Estimates, from a fitted model

Columns: ML-estimated Young's modulus [GPa]; ML-estimated bulk modulus K [GPa]; ML-estimated total thermal conductivity [W/m·K]; ML-estimated Debye θ [K]
CeNbDy₂O₇: 183 138 1.0 420
Ba₀.₉₂Ca₀.₀₈TiO₃: 192 125 3.5 430
Tb4Cr3Ni10Sb6P3: 142 120 6.3 300
HfZrTiNbWC₅: 453 263 15 620
Hf0.55Ta0.45B0.94: 444 243 52 520
Nd2H2C: 106 79 3.4 330
NbNi2: 216 202 49 400
Al₀.₈Pt₆.₁₃₀₄Hg₀.₁₈₉₆W₀.₈₈ [Pm3̄m]: 250 264 15 270
Ce₄Co₂In₀.₉₈₆Ge₃.₈Si₀.₂: 109 78 1.5 260
Sr₃Hg₆W₂Br₆O₁₂: 49.7 48.6 0.64 180
AlSi₂Fe₂: 265 161 7.3 650
Nb₂AlN: 282 198 24 510
Ta0.3135V0.0165Fe0.22Al0.45: 260 182 6.6 420
Y₀.₉₄Hf₀.₀₆B₅.₇ [Pm3̄m]: 197 168 40 680
Ti2SeC: 264 172 21 620
La2Mo2Se0.5O8.5: 98 89 2.1 350
SmPd₄Fe: 137 146 18 270
Ti₀.₄Nb₀.₆C: 510 279 41 830
Li₃NiRhZn₂: 87 78 63 330
Zr₄GeCN₄: 281 185 13 510
Li₀.₇₅CoS₀.₀₄O₁.₉₆: 162 131 6.4 520
SrPd(SeS₃)₂: 33.9 26.5 1.6 210
BeC2N2: 32.3 30.1 13 320
Ti₀.₉₈In₀.₀₂: 120 104 18 400